Machine-learning estimates, not calculations

sinoite (Si2N2O), nearest-neighbour configuration of the Cu interstitial and the B_Si substitutional defect | surrogate HSE06 (remark: shallow levels aren't counted) | thermodynamic charge transition level (+1/0) from the valence band 1.58 eV
Hf0.5Zr0.5O2 in hafnia's polar orthorhombic form, with Hf and Zr in alternate (001) planes, Fe on Hf's site next to Si on Hf's site | surrogate HSE06 | binding energy of the pair in charge state +2 0.18 eV
cuprite (Cu2O), Si on the Cu site beside substitutional Nb on the Cu sublattice | ML-estimated HSE06 | binding energy (positive if they attract) (Nb_Cu(+2) + Si_Cu(+1) → Nb_Cu–Si_Cu(+3)) -0.93 eV
wurtzite GaN, Sc on Ga's site next to interstitial N | ML-estimated HSE06 (remark: shallow levels aren't counted) | ε(+1/0) − E_V 1.69 eV
β-Si3N4, phosphorus at a silicon site beside gallium replacing a nitrogen atom | surrogate HSE06 | charge-conserving binding energy for Ga_N(0) + P_Si(+1) → Ga_N–P_Si(+1) 1.3 eV
WS2 [P63/mmc], Te interstitial in the 0 charge state, bulk 2H | surrogate r2SCAN | migration barrier 1.06 eV
hafnon, HfSiO4, nearest-neighbor pair of an O vacancy and Fe in place of one Si atom | estimated HSE06 | binding energy associated with Fe_Si(-2) + v_O(-1) → Fe_Si–v_O(-3) 1.03 eV
rutile GeO2, Be on Ge's site next to interstitial C | surrogate HSE06 | binding energy when E_F lies at the conduction band's bottom 1.43 eV
GaAs, F substituting As and migrating via a As vacancy carrying total charge +3, zinc-blende | ML-HSE06 | migration barrier 2.37 eV
θ-Al2O3, C on O's site next to C on O's site | ML-estimated HSE06 (remark: shallow levels aren't counted) | E(+3/+2) − E_VBM 1.42 eV
4H-SiC [P63mc], Te on C's site next to interstitial Mn | estimated HSE06 | complex binding energy for total charge +2 0.22 eV
SnO [P4/nmm], interstitial W [+4], tetragonal | estimated r2SCAN | diffusion barrier 1.3 eV
α-quartz SiO2, nearest-neighbour configuration of one Li atom in place of a host Si atom and an interstitial Na atom | estimated HSE06 (remark: shallow levels aren't counted) | -1/-2 level, VBM-referenced 3.76 eV
diamond (C), B on C's site next to Pt on C's site | ML-estimated HSE06 | binding energy (positive if they attract) (B_C(-1) + Pt_C(-1) → B_C–Pt_C(-2)) -0.92 eV
diamond cubic Si [Fd-3m], Cl on the Si sublattice adjacent to interstitial C | ML-estimated HSE06 (remark: shallow levels aren't counted) | E_C − ε(0/-1) 0.12 eV
rhombohedral LaAlO3, complex of P replacing a La atom and Sn replacing an Al atom | surrogate HSE06 | binding energy when E_F lies at mid-gap 0.07 eV
A-type La2O3, substitutional Cd on the La site adjacent to the Si_La substitutional defect | ML-predicted HSE06 (remark: shallow levels aren't counted) | E(+1/0) − E_VBM 0.78 eV
cubic BN, nearest-neighbor pair of O at a N site and Ga substituting for B | ML-HSE06 | binding energy (positive if they attract) (Fermi level at the conduction band's bottom) 2.21 eV
LiTaO3, Br in interstitial configuration with charge -1, rhombohedral | surrogate r2SCAN | migration energy 1.11 eV
wurtzite AlN, nearest-neighbor pair of the N vacancy and Si at a N site | ML-HSE06 (remark: shallow levels aren't counted) | depth of the 0/-1 level below the CBM 1.08 eV
cubic Y2O3, nearest-neighbor pair of Sn replacing an Y atom and Si in place of one Y atom | ML-predicted HSE06 (remark: shallow levels aren't counted) | transition level above valence band (+2/0) 3.72 eV
β-Ga2O3 [C2/m], Na_Ga substitutional defect directly beside the Ge-on-Ga substitution | ML-predicted HSE06 (remark: shallow levels aren't counted) | ε(+1/0) referenced to the valence band edge 0.81 eV
wurtzite BeO, N substituting for O beside B at a Be site | ML-estimated HSE06 | energy gain upon B_Be(+1) + N_O(-1) → B_Be–N_O(0) 2.09 eV
MgO [Fm-3m], Na on Mg's site next to interstitial Cu | estimated HSE06 | neutral-state association energy 6.34 eV
2H-WSe2, Ga on W's site next to Ta on W's site | surrogate HSE06 | binding energy (positive if they attract) (Fermi level at the valence band's top) 0.55 eV
ZrSiO4 [I41/amd], F-on-O substitution with the Ca_Zr substitutional defect as its nearest neighbour | surrogate HSE06 (remark: shallow levels aren't counted) | position of the -1/-3 level above the VBM 6.19 eV
zinc-blende ZnTe, vacancy-assisted Fe on Zn sites (with V_Zn) in charge state -2 | estimated HSE06 | rate-limiting migration barrier 1.31 eV
TiO2, interstitially diffusing P [+3], anatase | ML-estimated r2SCAN | migration barrier 1.68 eV
bixbyite Sc2O3, W on Sc's site next to interstitial H | surrogate HSE06 (remark: shallow levels aren't counted) | ε(+3/+2) − E_V 2.65 eV
InGaZnO4 [P2/m], nearest-neighbor pair of an extra, interstitial O atom and a Mg_In substitution, an ordered alloy | ML-HSE06 | binding energy (positive if they attract) (Mg_In(-1) + O_i(0) → Mg_In–O_i(-1)) 0.35 eV
ZnO, interstitial Cr in charge state +2, wurtzite | surrogate HSE06 | migration barrier 1.03 eV
monoclinic ZrO2 [P21/c], Fe interstitial as a nearest neighbour of an interstitial H atom | estimated HSE06 | pair binding energy (Fe_i(+3) + H_i(+1) → Fe_i–H_i(+4)) -0.43 eV